Estimates, from a fitted model

# ML-estimated thermal conductivity [W m⁻¹ K⁻¹]; ML-estimated bulk modulus [gigapascals]
Rb2Mg2Si8O19: 2.11 75
TlLu(WS4)2: 1.40 28.8
Rb3Bi2I6Br3: 0.234 13.0
Ba4Tl3As3Se8S2: 0.432 25.5
Mo0.94Bi0.06S2: 40.4 54
Ba7Mo4O19: 1.72 64
SrNi10As6: 8.9 135
Sm2MgBeO5: 2.57 151
TaAgSi3S9: 1.24 29.9
Ru0.98W0.02S1.9: 18.2 192
PrMg3Mo2HO11: 2.04 88
BaP: 1.77 37.3
Lu0.92Sm0.08NiBi: 2.71 97
NaGeIO6: 4.85 67
Ba3P2Se8: 0.88 31.7
SrHfTe3: 0.68 43.0
RbYScF7: 1.80 57
Y3CrS3N3: 3.44 101
Nb0.12S3Ti0.88: 2.56 42.4
TaFe2P12: 9.8 144
CuCo0.27Sn1.73S4: 1.19 64
TaCuSeO: 3.03 125
Co0.56Sn1.44CuS4: 1.00 67
Fe0.02Al3.98Ge3O12: 8.3 142